These calculated values have been blurred a little, so none is exact

With approximate r2SCAN, we obtain for Sn(Zn) diffusing via V(Zn) in the 0 charge state in ZnSe (F-43m) (zinc-blende) an energy barrier for diffusion (excluding formation) (in all three dimensions) of 1.38 eV. Calculations on a single Al atom replacing Ga as a nearest neighbour of the F-on-N substitution in wurtzite GaN with approximate HSE06 yield a transition level above valence band (+2/0) of 2.46 eV.